Surrogate-model predictions

Crystal & Functional & Remark & Work of separation [J/m²] \\
\hline
R$\bar{3}$m LiPb(01$\bar{1}$2) on a P2$_{1}$/m MoTe$_{2}$(001) substrate & ML-predicted r2SCAN+rVV10 & - & 0.55 \\
P6/mmm TiB$_{2}$(10$\bar{1}$1) on a Pnma LaYO$_{3}$(100) substrate & ML-predicted r2SCAN+rVV10 & this method failed a lab check: work of separation & 1.81 \\
ZrSi(111) covered by Y(0001) & ML-predicted r2SCAN+rVV10 & this method has passed no lab check, and failed one on pairs that react & 2.58 \\
P$\bar{3}$m1 SiTe$_{2}$(0001) on a Cmcm ZrSi(001) substrate & ML-predicted r2SCAN+rVV10 & - & 1.61 \\